crystal  symmetry  case  method  remark  result
CdHg₂Te₃  Cc, No. 9  vanadium at the Hg position  ML-HSE06 hybrid DFT  further charges may be stable  transition level above valence band (+1/0) 0.2 eV
LiMnPO4  Cmcm  Li migration by the vacancy mechanism, charge: 3, path: the easiest  ML-HSE06 on a learned potential's paths  -  migration barrier 0.6 eV